Surrogate-model predictions for known or invented materials (not first-principles results).

compound, space group, theory, remark, highest phonon wavenumber at q = 0 (without LO–TO splitting) [1/cm]
CaGaAlTiO6, Cm, ML-DFT (PBEsol), without LO-TO splitting, 786
Na3Mg(CO3)(VO4), P21/m, ML-DFT (r2SCAN), without LO-TO splitting, 1542
Cs3UF8, Cmmm, ML-r²SCAN+U, without LO-TO splitting, 536
Sr6Fe(CN2)2N3, P21212, ML-DFT (r2SCAN), without LO-TO splitting, 2117
La2Co, I4/mcm, ML-DFT (r2SCAN), without LO-TO splitting, 132
lithium disilicate (Li2Si2O5), Pbcm, ML-DFT (r2SCAN), without LO-TO splitting, 1190
Sr3Si6Ag3Pt8, P31m, ML-DFT (r2SCAN), without LO-TO splitting, 402
Nb3Cr8Al, P3m1, ML-DFT (r2SCAN), without LO-TO splitting, 417
Al4ZnCuB8O20, P21/c, ML-DFT (r2SCAN), without LO-TO splitting, 1372
La2ZnPdO6, R-3, ML-DFT (r2SCAN), without LO-TO splitting, 638
AlB7Sb2Se6, Pm, ML-r²SCAN+rVV10, without LO-TO splitting, 957
ZnSc3Bi5TiO15, C2/m, ML-DFT (r2SCAN), without LO-TO splitting, 700
Ag3Co(SN)6, Cm, ML-DFT (r2SCAN), without LO-TO splitting, 1877
Sr2MgFeSi4O12, C2, ML-r²SCAN+U, without LO-TO splitting, 1045
Zn2BeO3, Imm2, ML-DFT (r2SCAN), without LO-TO splitting, 712
sodium aluminum tungstate (NaAlW2O8), P21/c, ML-DFT (r2SCAN), without LO-TO splitting, 1031
BaY2SnSe6, P-62m, ML-DFT (r2SCAN), without LO-TO splitting, 235
LuIn2N3O12, C2/c, ML-DFT (r2SCAN), without LO-TO splitting, 1396
KAsClF3, Pbca, ML-DFT (r2SCAN), without LO-TO splitting, 643
Ba3Si6O9N4, P3, ML-DFT (r2SCAN), without LO-TO splitting, 1120
Sb4OsCl4, C2/c, ML-DFT (r2SCAN), without LO-TO splitting, 288
Rb3Mn2Tl2S5, P63/mmc, ML-r²SCAN+rVV10, without LO-TO splitting, 366
Zn13Ga2W2, P63/mmc, ML-DFT (r2SCAN), without LO-TO splitting, 260